Sn3MoO6 in Pm-3n, No. 223, O vacancy defect (Vac_O) by ML-DD-RSH-CAM (remark: further charges may be stable) => trap level E_t − E_v (+1/0) 1.8 eV
BaSiAs2S6 in P21/c, temperature: 300 by ML-DFT-r2SCAN => lattice contribution to the thermal conductivity at 300 K (directional average, single isotope per element, r2SCAN + BTE) 0.7 W/mK
Sr5Mg6Ga2Cu in Pm-3m by ML-DFT-r2SCAN => ħω_p 2.9 eV
EuNi2As2 in I4/mmm, No. 139 by ML-DFT-r2SCAN => predicted bandgap 0.0 eV